Machine-learning estimates, not calculations

Within surrogate HSE06 hybrid DFT, Zn on Ge's site next to interstitial Li in diamond-cubic Ge [Fd-3m] is found to have a pair binding energy (energy cost of separating the pair) for Zn_Ge^2- + Li_i^+ -> (Zn_Ge–Li_i)^- of 0.71 eV.
A Be atom occupying a Hf lattice site neighboring a Cu interstitial in monoclinic HfO2 [P21/c] was studied in ML-estimated HSE06 hybrid DFT (remark: shallow levels aren't counted), where its (2+/+) level relative to the valence band maximum equals 0.55 eV.
Within ML-estimated HSE06 hybrid DFT, Pt on Si's site next to vanadium (V, which isn't a vacancy) on C's site in 3C-SiC [F-43m] is found to have a pair binding energy (energy cost of separating the pair) for Pt_Si^0 + vanadium_C^+ -> (Pt_Si–vanadium_C)^+ of 1.47 eV.
Within ML-HSE06 hybrid DFT, a La atom occupying an Y lattice site neighboring a Zr atom occupying an Y lattice site in cubic Y2O3 is found to have a pair binding energy (energy cost of separating the pair) for La_Y^0 + Zr_Y^+ -> (La_Y–Zr_Y)^+ of 0.11 eV.